A fitted model's guesses.

1. NiPd5Ga4 (C2/m): ML-DFT (r2SCAN) sunlight absorbed by an opaque piece 35.9 %
2. Mn20Si3P8C (P21/m): ML-DFT (r2SCAN) sunlight absorbed by an opaque piece 46.1 %
3. Ta2In2AsP (P-6m2): ML-DFT (r2SCAN) sunlight absorbed by an opaque piece 44.4 %
4. DyRhAl3 (I4mm): ML-DFT (r2SCAN) sunlight absorbed by an opaque piece 36.8 %